Estimated by a model fitted to DFT

formula  space group  case  method  remark  result
zinc-blende ZnSe  F-43m  Al on Zn's site next to a vacancy of Zn  ML-predicted HSE06  shallow levels aren't counted  charge-state transition level (0/-1) referenced to the VBM 0.38 eV
Si  -  Ga_Si-La_Si associate  surrogate HSE06  shallow levels aren't counted  charge-state transition level (+1/0) referenced to the VBM 0.32 eV
Ge  -  Zn_Ge-O_i associate  estimated HSE06  -  binding energy (positive if bound) for (Zn_Ge-O_i)^× from Zn_Ge′′ + O_i^× + 2 h⁺ 0.21 eV
cubic BN  -  Ti_B-Ti_B associate  ML-estimated HSE06  -  binding energy (positive if bound) for neutral pair from neutral constituents 1.15 eV
ordered crystalline InGaZnO4  P2/m, #10  interstitial iron (Fe_i) diffusion, +1 charge state  estimated r2SCAN  -  migration barrier 0.38 eV
rhombohedral LaAlO3  -  Lu_La-Zr_Al associate  ML-predicted HSE06  -  binding energy (positive if bound) for Fermi level at the conduction band minimum 0.12 eV
4H-SiC  P6_3mc, #186  interstitial vanadium diffusion, +3 charge state  ML-predicted HSE06  -  migration barrier 2.78 eV
ceria (CeO2)  -  Cu replacing Ce neighboring W replacing Ce  ML-estimated HSE06  shallow levels aren't counted  charge-state transition level (0/-1) referenced to the VBM 1.72 eV
cuprite Cu2O  Pn-3m, #224  interstitial calcium (Ca_i) diffusion, +2 charge state  ML-r2SCAN  -  migration barrier 0.33 eV
LiTaO3  R3c  Be migration by the interstitial mechanism, rhombohedral, charge +2  ML-predicted r2SCAN  -  migration barrier 0.95 eV
ZrSiO4  I4_1/amd, #141  Mg_Zr-Y_Si associate  ML-HSE06  -  binding energy (positive if bound) for neutral pair from neutral constituents 1.61 eV
ZnO  -  V_Zn-Ni_i associate  ML-HSE06  -  binding energy (positive if bound) for neutral pair from neutral constituents 5.11 eV
polar orthorhombic HfO2  Pca2_1, #29  Al_Hf-Nb_Hf associate  surrogate HSE06  shallow levels aren't counted  charge-state transition level (-3/-4) referenced to the VBM 5.8 eV
beta-Ga2O3  -  V_Ga-Na_i associate  ML-predicted HSE06  shallow levels aren't counted  charge-state transition level (-1/-2) referenced to the VBM 1.73 eV
GaN  -  C_Ga-Ga_i associate  ML-predicted HSE06  -  binding energy (positive if bound) for Fermi level at the conduction band minimum 4.29 eV
zinc-blende ZnS  F-43m  Cl on S's site next to Na on Zn's site  ML-estimated HSE06  -  binding energy (positive if bound) for neutral pair from neutral constituents 4.24 eV
rutile GeO2  -  Hf_Ge-Cr_i associate  ML-estimated HSE06  -  binding energy (positive if bound) for (Hf_Ge-Cr_i)^× from Hf_Ge^× + Cr_i^× 0.34 eV
ordered Hf0.5Zr0.5O2  Pc, #7  Fe_Hf-Si_Hf associate, long-range-ordered alloy  ML-estimated HSE06  shallow levels aren't counted  charge-state transition level (+2/+1) referenced to the VBM 0.64 eV
molybdenite (MoS2)  P6_3/mmc, #194  V_S-Cu_i associate  ML-predicted HSE06  shallow levels aren't counted  charge-state transition level (0/-1) referenced to the VBM 0.81 eV
2H-WSe2  -  Ca_W-Ca_W associate  surrogate HSE06  shallow levels aren't counted  charge-state transition level (+1/0) referenced to the VBM 0 eV
tetragonal ZrO2  P4_2/nmc, #137  interstitial iodine (I_i) diffusion, -1 charge state  ML-estimated r2SCAN  -  migration barrier 1.09 eV
α-quartz SiO2  P3_221, #154  interstitial gallium (Ga_i) diffusion, +1 charge state  ML-r2SCAN  -  migration barrier 0.45 eV
β-Si3N4  -  Be_Si-S_N associate  ML-HSE06  shallow levels aren't counted  charge-state transition level (+1/0) referenced to the VBM 0.5 eV
bixbyite In2O3  -  Mg_In-Cr_i associate  ML-predicted HSE06  shallow levels aren't counted  charge-state transition level (+2/+1) referenced to the VBM 1.84 eV